Estimates, from a fitted model

Columns: ML-estimated static dielectric constant; ML-estimated forbidden gap [electron-volts]; ML-estimated formation enthalpy [eV atom⁻¹]; ML-estimated melting point [K]
Cu0.98Cd0.02F2 (P42/mnm, #136) | 5.5 3.94 -1.89 1058
NbTiCeO6 | 38 2.31 -3.36 2017
Fe2H6Se3O12 | 9 2.61 -1.10 684
HfSnO3 | 17 2.76 -2.81 1516
Na2K4Ge6O15 | 6.8 4.85 -2.07 1137
Sr0.6Pb2.4Al2O7 | 28 3.13 -2.33 1472
GdBNb2O8 | 19 4.47 -3.12 1691
AlTiNbO6 | 26 3.45 -3.17 1878
Fe2.75Yb0.03Al0.12O4 (Fd-3m, #227) | 20 1.78 -1.78 1761
TiMgK2O4 | 8 4.90 -2.77 1551
Na0.76Ag1.24MoO4 (Fd-3m) | 9 3.31 -1.57 984
CeS3 | 12 1.90 -1.63 1493
BaGe3O9Si | 9 5.46 -2.46 1628
Fe2CdNd2Pr4O13 | 26 2.17 -3.06 1904
ReVYO6 | 22 0.68 -2.61 1711
Mo5Na3Li4K3O20 | 6.2 4.46 -2.23 1043